Surrogate-model predictions

surrogate r²SCAN+rVV10 predicts that a tetragonal TiH2(101)/cubic Nb3Ge(100) junction has an ideal work of separation of 2.7 J/m².

surrogate r²SCAN+rVV10 gives a tetragonal IrO2(110)/hexagonal Cd(0001) junction an ideal work of separation of 1.7 J/m².